Surrogate-model predictions

formula	space group	system	method	result
monoclinic HfO2	P21/c	As on O's site next to In on Hf's site	ML-predicted HSE06	binding energy of the complex formed via As_O(0) + In_Hf(-1) → As_O–In_Hf(-1) 0.48 eV
wurtzite GaN	P63mc	complex of Mo in place of one Ga atom and a W_Ga substitution	ML-HSE06	defect-pair binding energy for Mo_Ga(+1) + W_Ga(+2) → Mo_Ga–W_Ga(+3) -0.56 eV